Approximate values from a learned model for real and hypothetical materials.

Formula & Space group & Functional & Formation energy from the elements [eV per atom] \\
\hline
Nd2MgTiTe3O3 & P1 & ML-r2SCAN+rVV10 & -2.47 \\
intermetallic TiCu4Ta2 & I4/mmm & ML-r2SCAN & -0.03 \\